Machine-learning estimates, not calculations

Calculations on orthorhombic AuSn₄(001) on tetragonal FePt(001) with estimated r2SCAN+rVV10 yield a work of separation of 3 J/m². Calculations on I-42m Cu2CdSnS4(001) on Pnma Ba3GeO(010) with estimated r2SCAN+rVV10 yield a work of separation of 1.4 J/m². With estimated r2SCAN+rVV10, we obtain for hexagonal Zr₅Al₃C(101̄1) on orthorhombic CaCl₂(110) (remark: this method failed a lab check: work of separation) a work of separation of 0.8 J/m². Calculations on monoclinic NbTe₂(201̄) on monoclinic Ir₄Si₅(100) with estimated r2SCAN+rVV10 yield a work of separation of 1.1 J/m². Calculations on MgCu2-type ScNi₂(111) on cubic ScPt₃(111) with estimated r2SCAN+rVV10 yield a work of separation of 4.1 J/m². Calculations on FeB-type ZrGe(001) on rhombohedral Tl₂O(0001) with estimated r2SCAN+rVV10 (remark: this method failed a lab check: work of separation) yield a work of separation of 0.8 J/m². Calculations on face-centered cubic Pt(111) on cubic GaP(111)B with estimated r2SCAN+rVV10 (remark: this method failed a lab check: work of separation) yield a work of separation of 3.1 J/m². Calculations on the Mo(110)/Ta-terminated TaB₂(0001) interface with estimated r2SCAN+rVV10 (remark: this method has passed no lab check, and failed one on pairs that react) yield a work of separation of 5.6 J/m².